At the ML-DFT-r2SCAN level, a neutral P vacancy in LaFe4P12 (space group Im-3) (P-rich) shows a ΔE_f of 2.81 eV.
At the ML-DFT-r2SCAN level, the (0001) face of SnMo2O8 (space group P-3m1) shows an ionisation energy of 9.44 eV.
According to ML-r²SCAN+rVV10 and HSE06, BaZnOTe (space group Cmcm) has a static dielectric constant κ of 15.7.
According to ML-DFT-r2SCAN, RbB4CN3 (space group P-62m) has an estimated bandgap energy of 1.31 eV.
At the ML-r²SCAN+rVV10 level, KBa2Na2CaBi3 (space group P4/mmm) shows a m_h of 0.48 m0.
At the ML-DFT-HSE06 level, Rb2CuBr4 (space group Pnma) shows a high-frequency dielectric constant of 3.13.
At the ML-DFT-HSE06 level, an Al-on-Se antisite defect in NaYAlSbSe5 (space group P21/c) (remark: further charges may be stable) shows an acceptor level (0/-) above E_v of 1.44 eV.
At the ML-DFT-HSE06 level, Ba-site Rb in Ba3Sc4O9 (space group R-3m) (remark: further charges may be stable) shows an acceptor level (0/-) above E_v of 0.35 eV.
At the ML model of the study of a defect (r²SCAN, against HSE06's band edges) level, Ba-site K in Ba5Ge2N6 (space group P212121) (remark: further charges may be stable) shows an E_form (mid-gap Fermi level, growth conditions favoring the defect) of 1.18 eV.
At the ML-HSE06 with spin-orbit coupling where it matters, averaged at 300 K, over all directions level, Cu2In2SeS3 (space group C2) shows an avg. m_h* at the HSE06 level of 0.81 m0.
At the ML-BEEF-vdW, on RPBE's structures level, the (110) face of Pr6V13Zn4 (space group Im-3m) shows a CO adsorption energy (BEEF-vdW) of -2.63 eV.
At the ML-DFT-r2SCAN level, the neutral Ni vacancy in LaHf3Ni4 (space group P63/mmc) (Ni-rich) shows a ΔE_f of 1.58 eV.
According to ML-r²SCAN+rVV10 with HSE06 band edges, rhodium(001) on a corundum-structured gallium oxide (11−20) substrate has an n-type barrier height of 1.15 eV.
At the ML model of the study of adsorption in HSE06+D4 (starting from r²SCAN's structures) level, the (100) face of Ti4Os7IrSi4 (space group P-43m) shows a H adsorption energy (HSE06+D4) of -1.20 eV.
According to ML-r²SCAN+rVV10, In-Ge-Te glass (20 at.% Ge and 17 at.% Te, balance In) (remark: a learned potential made the glass) has a formation energy relative to the pure elements of -0.01 eV atom⁻¹.
At the ML-DFT-r2SCAN level, thallium deposited on c-BN(110) shows a specific interfacial energy of 3.49 J/m^2.